formula & symmetry & system & theory & remark & result \\
\hline
Ni$_{3}$MgRb$_{4}$F$_{12}$ & R$\bar{3}$m & - & ML-r2SCAN+U and HSE06 & - & high-frequency dielectric constant 2.2 \\
LaOs$_{2}$/Si(001) Schottky contact, with segregated Pd & - & - & ML-r2SCAN meta-GGA & - & γ$_{int}$ -0.8 J/m2 \\
HfAl7S9 & C2/m & - & ML-r2SCAN meta-GGA & - & bulk elastic modulus 30 GPa \\
Cr$_{7}$PtP$_{16}$ & Amm2 & - & ML-HSE06 hybrid DFT & - & estimated bandgap energy 0.0 eV \\
In6Co2SiIr & P2/m & Ir and Si on each other's sites, charge: 0 & ML-r2SCAN meta-GGA & - & defect formation energy E$_{form}$ of a closely spaced antisite pair 1.8 eV \\
K5CuI4 & I4/mmm & - & an ML model of an optimally tuned hybrid with spin-orbit coupling & - & estimated bandgap energy 3.6 eV \\
KI(100) (Fm$\bar{3}$m)/CaZrO$_{3}$(010) (Pnma) & - & - & ML-r2SCAN+rVV10 with HSE06 band edges & - & valence band step from CaZrO$_{3}$ to KI 1.0 eV \\
Ba-doped Co at 900 K & - & - & ML-r2SCAN meta-GGA & - & free energy of grain boundary segregation -2.2 eV \\
TiO$_{2}$(100) (P4$_{2}$/mnm)/TlErS$_{2}$(0001) (R$\bar{3}$m) & - & - & ML-r2SCAN+rVV10 with HSE06 band edges & 4f levels left out & valence band step from TlErS$_{2}$ to TiO$_{2}$ -3.2 eV \\
Mg$_{2}$Rh & P31m & - & ML-r2SCAN meta-GGA & - & bulk elastic modulus 88 GPa \\
In$_{0.125}$Al$_{0.875}$As$_{0.5625}$P$_{0.4375}$/In$_{x}$Al$_{1-x}$P (x = 0.3125) heterostructure on GaAs(110) & - & - & ML-HSE06 + spin-orbit coupling & this method failed a lab check & valence band step from In$_{0.3125}$Al$_{0.6875}$P to In$_{0.125}$Al$_{0.875}$As$_{0.5625}$P$_{0.4375}$ 0.2 eV \\
MgY$_{2}$S$_{4}$(1 1 8) & I$\bar{4}$m2 & from the bulk band edges & ML-HSE06 hybrid DFT & - & VBM depth below vacuum 6.1 eV \\
Re-doped Al at 400 K & - & - & ML-r2SCAN meta-GGA & - & free energy of grain boundary segregation -0.3 eV \\
RhVNbScZr$_{4}$ & P4/mmm & - & ML-r2SCAN meta-GGA & - & ħω_p 3.0 eV \\
In$_{x}$Ga$_{1-x}$As (x = 0.375)/AlAs$_{1-x}$Sb$_{x}$ (x = 0.25) heterostructure on GaAs$_{0.625}$P$_{0.375}$(001) & - & - & ML-HSE06 + spin-orbit coupling & this method failed a lab check & conduction band step from In$_{0.375}$Ga$_{0.625}$As to AlAs$_{0.75}$Sb$_{0.25}$ 0.2 eV \\
Ni$_{6}$Sr$_{3}$Sb$_{4}$P$_{2}$ & Immm & - & ML-r2SCAN meta-GGA & - & estimated bandgap energy 0.0 eV \\